Task: estimate the ML-r2SCAN result for Sr2LaPd4Sn3 in No. 115.
Answer: reflectance (550 nm) 48.1 %

Q: What does ML-r²SCAN+U and HSE06 give for Cu3In2CrO6 in No. 193?
A: The strongest infrared line is 448 cm-1.

Q: What does ML-r2SCAN give for CuIr5 in No. 12?
A: The resistivity times mean free path along worst axis is 10.3 ×10⁻¹⁶ Ω m².

Q: What does ML-r²SCAN+rVV10 give for glassy Zr15Hf7.9Ti6.2Lu5.1O65.8 (remark: a learned potential made the glass)?
A: The mean coordination of the cations is 6.33.

Q: What does ML-r²SCAN+rVV10 give for C12H12ClCuTc4O4Se4 in No. 2?
A: The cohesive energy is 4.97 eV/atom.

Task: estimate the ML-r2SCAN result for Ir3Se8 in No. 148.
Answer: least unscreened plasma energy over polarisations 1.24 eV

Q: What does ML-r2SCAN give for YPd6Zn6 in No. 71?
A: The reflectance (633 nm) is 64.0 %.

Task: estimate the ML-r2SCAN result for ordered TiGa0.75Al0.25 in No. 123.
Answer: resistivity times mean free path 11.2 ×10⁻¹⁶ Ω m²